Estimated by a model fitted to DFT

We ran ML-estimated r2SCAN+rVV10 on a film of cubic Al(100) on tetragonal K₂PdCl₄(100) (remark: this method failed a lab check: work of separation) and found that its work of separation is 0.21 J/m^2.

When a film of cubic Ac(111) on orthorhombic CaH₂(001) is calculated with ML-estimated r2SCAN+rVV10 (remark: this method failed a lab check: work of separation), the work of separation is 1.04 J/m^2.

When a film of cubic TbTe(100) on cubic Si(100) is calculated with ML-estimated r2SCAN+rVV10 (remark: this method failed a lab check: work of separation), the work of separation is 1.31 J/m^2.

We ran ML-estimated r2SCAN+rVV10 on a film of orthorhombic Nb₂B₃(010) on tetragonal AgAlS₂(110) (remark: this method failed a lab check: work of separation) and found that its work of separation is 2.18 J/m^2.

We ran ML-estimated r2SCAN+rVV10 on P-6m2 WN(10-10) on Pnma SrZrO3(101) (remark: this method failed a lab check: work of separation) and found that its work of separation is 1.77 J/m^2.

When a film of hexagonal Mg(101̄0) on trigonal Li₂CeN₂(0001) is calculated with ML-estimated r2SCAN+rVV10 (remark: this method failed a lab check: work of separation), the work of separation is 0.5 J/m^2.

When a film of tetragonal RbN₃(001) on cubic ZrCoBi(100) is calculated with ML-estimated r2SCAN+rVV10, the work of separation is 0.9 J/m^2.

When a film of cubic NbIr₃(110) on cubic Cu₃NbSe₄(110) is calculated with ML-estimated r2SCAN+rVV10 (remark: this method failed a lab check: work of separation), the work of separation is 2.3 J/m^2.

We ran ML-estimated r2SCAN+rVV10 on a film of monoclinic TaSe₃(001) on monoclinic Cu₆Sn₅(100) and found that its work of separation is 0.86 J/m^2.

We ran ML-estimated r2SCAN+rVV10 on Fm-3m KH(100) on F-43m AlP(110) and found that its work of separation is 0.53 J/m^2.

We ran ML-estimated r2SCAN+rVV10 on a film of cubic BeSe(110) on hexagonal Li₃N(101̄0) and found that its work of separation is 0.48 J/m^2.

We ran ML-estimated r2SCAN+rVV10 on P6/mmm SrAg5(0001) on P4/nmm PrOBr(001) (remark: this method failed a lab check: work of separation) and found that its work of separation is 0.4 J/m^2.

We ran ML-estimated r2SCAN+rVV10 on a film of cubic LaSn₃(110) on cubic V₃Sb(100) and found that its work of separation is 2.36 J/m^2.

We ran ML-estimated r2SCAN+rVV10 on a film of cubic ScAs(100) on monoclinic CuAl(001) and found that its work of separation is 1.74 J/m^2.

When a film of hexagonal La(0001) on cubic SnTe(100) is calculated with ML-estimated r2SCAN+rVV10 (remark: this method failed a lab check: work of separation), the work of separation is 1.81 J/m^2.

We ran ML-estimated r2SCAN+rVV10 on a film of cubic Mg₂Ge(110) on cubic LaAlO₃(110) and found that its work of separation is 1.42 J/m^2.